Estimates, from a fitted model

# ML-estimated bulk modulus K [GPa]; ML-estimated Debye temperature θ_D [K]; ML-estimated thermal conductivity [W/(m K)]
SeS2 | 10.8 164 2.19
intermetallic Ni3W | 245 398 26.3
MnWO3 (manganese tungsten oxide) | 167 397 5.9
BSTi2 | 164 651 31.1
intermetallic Rb2NiFe3 | 25.6 168 8.5
K2AsGeO5 | 42.9 347 2.18
Cd3Gd8O8 (cadmium gadolinium oxide) | 103 289 3.29
AsNbO | 187 422 6.4
CCoReSn | 188 298 17.9
Cr4HInO8 | 205 564 4.56
intermetallic HoPt | 119 209 30.7
N0.9975B0.0025 | 2.25 81.4 1.74
BiCoPRu | 141 266 10.4
Ba2.25Sr0.75MgSn2O8 | 122 421 2.23
AlGeS | 33.8 296 11.1
FePrO (iron praseodymium oxide) | 107 304 3.44
Mg1.68Fe1.32O4 (magnesium iron oxide) | 172 631 8.9
Co0.08Mn0.92As0.968 (cobalt manganese arsenide) | 45.4 306 5.5
Pt2N3 (platinum nitride) | 188 345 45.4
Sc0.66Zr0.1F3.34 (scandium zirconium fluoride) | 33.2 358 3.17
MoNiC2 (molybdenum nickel carbide) | 272 627 26.8
rhombohedral Fe12Se (iron selenide) (R-3m) | 140 393 16.3
AsBaFFe | 62 288 2.85
CLa2N6Si4 | 158 620 6.7
intermetallic SrPt | 65 195 38.4
Fe1.03Ni1.97P (iron nickel phosphide) | 194 364 7.1
CsPrO2 (cesium praseodymium oxide) | 72 271 1.68
YNi4As12 | 112 357 7.1
NdCa0.3Mn2Co0.7O6.04 | 175 500 2.90
Y2Al3Ge0.08Si1.92 | 88 470 24.5
Mn2P3H27C8 | 14.0 309 2.79
MnAuP (manganese gold phosphide) | 101 240 2.64